According to ML-r2SCAN+rVV10 with HSE06 band edges, Tl(0001) in contact with tetragonal zirconia-type HfO₂(001) has a ΦBn of 1.26 eV.